Values estimated by a neural network (not simulated directly):

ML-r2SCAN run on K2Mg2O3 (R-3m, rhombohedral) finished: predicted bandgap = 3.30 eV
ML-r2SCAN run on AuSbSe (Pna21) finished: predicted bandgap = 0.52 eV
ML-r2SCAN run on V6Zn2C (P-62m, hexagonal) finished: predicted bandgap = 0.00 eV
ML-r2SCAN run on Nd2Mo3O12 (C2/c, monoclinic) (remark: 4f levels left out) finished: predicted bandgap = 3.78 eV